At the ML-r2SCAN+rVV10 level, amorphous Sb14Ge16Se52Te18 (remark: a learned potential made the glass) shows a Young's modulus (Y) of 16.8 GPa. At the ML-r2SCAN+rVV10 with HSE06 band edges level, YTaO4(010) with a RuAl(110) overlayer shows a Schottky barrier to the conduction band of 1.18 eV. At the ML-r2SCAN+rVV10 level, the Fm-3m Li2S(110)/P6_3/mmc Zr2InN(0001) interface (remark: this method failed a lab check) shows a work of separation of 1.70 J/m2. At the ML-DFT-HSE06 level, chlorine on the selenium site in PdSe2 in Fdd2, No. 43 (remark: further charges may be stable) shows a donor level (0/+) above E_v of 0.53 eV. According to ML-DFT-r2SCAN, Rh6Pt7In4Zn2N8 in P6_3mc, No. 186 has a plasma energy ħω_p of 2.59 eV. At the ML-DFT-r2SCAN level, Re3Ir in contact with a-HfO2 (remark: a learned potential made the glass; this method failed a lab check) shows a metal gate effective work function of 4.26 eV. At the ML-r2SCAN+rVV10 level, monolayer MoSSe (Se side down) on Cu3Au(111) shows a rigid work of separation of 0.75 J/m2. At the ML-r2SCAN with HSE06 band edges level, a sodium interstitial in SiO2 in P3_221, No. 154 (at the defect's most favorable μ limit) (remark: further charges may be stable) shows an E_form (E_F at midgap) of -0.29 eV. According to ML-DFT-r2SCAN, Sr2AgS in P21/m has an E_f of -1.24 eV atom⁻¹. At the ML-r2SCAN with HSE06 band edges level, holmium on the scandium site in WSc2O6 in P4_2/mnm, No. 136 (at the defect's most favorable μ limit) (remark: further charges may be stable) shows an E_form (E_F at midgap) of 0.55 eV. At the ML-r2SCAN+rVV10 level, amorphous Y72La28 oxide (remark: a learned potential made the glass) shows a formation energy per atom (E_form) of -3.75 eV atom⁻¹. According to an ML model of a dielectric-dependent hybrid + SOC, the PbTiO3/PbGe0.25Ti0.75O3 interface, pseudomorphic on PbTiO3(001) (remark: this method failed a lab check) has an E_v(PbTiO3) - E_v(PbTi0.75Ge0.25O3) of 0.01 eV. According to ML-DFT-r2SCAN, AlV3S6 in P-1 has a B_0 of 79 GPa. At the ML-DFT-r2SCAN level, AuCu3 on N-terminated diamond(001) shows a specific interfacial energy of 3.90 J/m2. According to ML-r2SCAN+rVV10, quasi-harmonic to first order, PtSr2Ge in Amm2, No. 38 has an average linear CTE at 300 K (r2SCAN) of 14.1 ppm/K. At the ML-r2SCAN+rVV10 level, Rb2CsBP2 in C2/c, No. 15 shows a hole eff. mass of 2.08 mₑ.